# Predictions of a model fitted to DFT for known or invented materials (not first-principles results)

ML-r2SCAN+rVV10 with HSE06 band edges run on orthorhombic KCuZnTiS4 (space group Ama2, #40), neodymium at the copper position (remark: further charges may be stable; 4f levels left out) finished: acceptor level (0/1−) above E_v = 2.5 eV
ML-HSE run on PbO (space group P4/nmm), Tl on Pb's site (remark: further charges may be stable) finished: acceptor level (0/1−) above E_v = 0.4 eV
ML-HSE run on tetragonal ThOSe (space group P4/nmm, #129), niobium at the thorium position (remark: further charges may be stable) finished: acceptor level (0/1−) above E_v = 1.2 eV
ML-HSE run on hexagonal NiCN2 (space group P6_3/mmc, #194), oxygen at the nitrogen position (remark: further charges may be stable) finished: acceptor level (0/1−) above E_v = 2.5 eV